# Predictions of a model fitted to DFT

ML-r2SCAN+D3 run on SiTeSe glass (atomic ratio Si:Te:Se = 21:47:32) (remark: a learned potential made the glass) finished: ΔEf = -0.11 eV/atom
ML-r2SCAN+D3 run on GaLuSe glass (atomic ratio Ga:Lu:Se = 8:7:85) (remark: a learned potential made the glass) finished: ΔEf = -0.20 eV/atom
ML-r2SCAN run on Si–Y–La–O glass (21.7 at.% Si, 11.8 at.% Y, 2.1 at.% La and 64.3 at.% O) (remark: a learned potential made the glass) finished: ΔEf = -3.27 eV/atom
ML-r2SCAN+D3 run on amorphous Ge26S74 (remark: a learned potential made the glass) finished: ΔEf = -0.19 eV/atom
ML-r2SCAN run on Al–Si–Ta–Y–O glass (16.4 at.% Al, 7.5 at.% Si, 7.1 at.% Ta, 4.6 at.% Y and 64.3 at.% O) (remark: a learned potential made the glass) finished: ΔEf = -3.13 eV/atom
ML-r2SCAN+D3 run on GeSiTeS glass (atomic ratio Ge:Si:Te:S = 7:14:56:23) (remark: a learned potential made the glass) finished: ΔEf = -0.15 eV/atom
ML-r2SCAN run on amorphous Si85Sr10Y5 oxynitride with 39% N (remark: a learned potential made the glass) finished: ΔEf = -2.19 eV/atom
ML-r2SCAN+D3 run on GeTe glass (atomic ratio Ge:Te = 41:59) (remark: a learned potential made the glass) finished: ΔEf = 0.05 eV/atom
ML-r2SCAN run on amorphous Si55Mg45 oxynitride with 14% N (remark: a learned potential made the glass) finished: ΔEf = -2.63 eV/atom
ML-r2SCAN+D3 run on amorphous As25Se51Te24 (remark: a learned potential made the glass) finished: ΔEf = 0.03 eV/atom
ML-r2SCAN run on Te–Sc–O glass (27 at.% Te, 7.6 at.% Sc and 65.4 at.% O) (remark: a learned potential made the glass) finished: ΔEf = -1.81 eV/atom
ML-r2SCAN run on Al–Si–O–N glass (21.6 at.% Al, 17.7 at.% Si, 46.8 at.% O and 14 at.% N) (remark: a learned potential made the glass) finished: ΔEf = -2.53 eV/atom
ML-r2SCAN run on amorphous Se64Ta36 oxide (remark: a learned potential made the glass) finished: ΔEf = -2.03 eV/atom
ML-r2SCAN+D3 run on GeSbSe glass (atomic ratio Ge:Sb:Se = 27:10:63) (remark: a learned potential made the glass) finished: ΔEf = -0.18 eV/atom
ML-r2SCAN+D3 run on amorphous Si36As21Se28Ga15 (remark: a learned potential made the glass) finished: ΔEf = -0.24 eV/atom
ML-r2SCAN+D3 run on GeSbTe glass (atomic ratio Ge:Sb:Te = 9:14:77) (remark: a learned potential made the glass) finished: ΔEf = 0.06 eV/atom
ML-r2SCAN+D3 run on SiSbTeSe glass (atomic ratio Si:Sb:Te:Se = 7:6:56:31) (remark: a learned potential made the glass) finished: ΔEf = -0.01 eV/atom
ML-r2SCAN run on amorphous Al52As48 oxide (remark: a learned potential made the glass) finished: ΔEf = -2.55 eV/atom
ML-r2SCAN+D3 run on GeSiAsTeSe glass (atomic ratio Ge:Si:As:Te:Se = 13:12:18:12:45) (remark: a learned potential made the glass) finished: ΔEf = -0.14 eV/atom
ML-r2SCAN+D3 run on GeSbTeSe glass (atomic ratio Ge:Sb:Te:Se = 15:30:46:9) (remark: a learned potential made the glass) finished: ΔEf = 0.01 eV/atom
ML-r2SCAN run on Si–Y–Ti–O–N glass (22.2 at.% Si, 12.6 at.% Y, 2.2 at.% Ti, 53.5 at.% O and 9.4 at.% N) (remark: a learned potential made the glass) finished: ΔEf = -2.93 eV/atom
ML-r2SCAN+D3 run on GeSiSeS glass (atomic ratio Ge:Si:Se:S = 15:14:35:36) (remark: a learned potential made the glass) finished: ΔEf = -0.33 eV/atom
ML-r2SCAN+D3 run on amorphous Si15Ge23Se62 (remark: a learned potential made the glass) finished: ΔEf = -0.26 eV/atom
ML-r2SCAN run on Si–Ti–Mg–O glass (28.9 at.% Si, 3.1 at.% Ti, 2 at.% Mg and 66 at.% O) (remark: a learned potential made the glass) finished: ΔEf = -2.93 eV/atom
ML-r2SCAN run on Mg–Sc–Si–Ti–O glass (15.4 at.% Mg, 13 at.% Sc, 7.3 at.% Si, 4.9 at.% Ti and 59.3 at.% O) (remark: a learned potential made the glass) finished: ΔEf = -3.18 eV/atom
ML-r2SCAN run on Al–La–Si–Sc–O glass (13.9 at.% Al, 13.2 at.% La, 6.6 at.% Si, 5 at.% Sc and 61.3 at.% O) (remark: a learned potential made the glass) finished: ΔEf = -3.41 eV/atom
ML-r2SCAN run on Ge–Mg–Sc–O glass (21.5 at.% Ge, 10.2 at.% Mg, 6 at.% Sc and 62.3 at.% O) (remark: a learned potential made the glass) finished: ΔEf = -2.52 eV/atom
ML-r2SCAN run on Sn–Ta–O–N glass (24.7 at.% Sn, 9.2 at.% Ta, 53.5 at.% O and 12.6 at.% N) (remark: a learned potential made the glass) finished: ΔEf = -1.82 eV/atom
ML-r2SCAN+D3 run on GaSe glass (atomic ratio Ga:Se = 19:81) (remark: a learned potential made the glass) finished: ΔEf = -0.20 eV/atom
ML-r2SCAN run on Si–Ta–Mg–Ti–O glass (19.2 at.% Si, 9.7 at.% Ta, 2.3 at.% Mg, 1.3 at.% Ti and 67.5 at.% O) (remark: a learned potential made the glass) finished: ΔEf = -2.93 eV/atom
ML-r2SCAN run on Al–Si–La–Sc–O–N glass (19.5 at.% Al, 12.9 at.% Si, 5.4 at.% La, 3.7 at.% Sc, 38 at.% O and 20.5 at.% N) (remark: a learned potential made the glass) finished: ΔEf = -2.50 eV/atom
ML-r2SCAN+D3 run on GaSbS glass (atomic ratio Ga:Sb:S = 19:21:60) (remark: a learned potential made the glass) finished: ΔEf = -0.43 eV/atom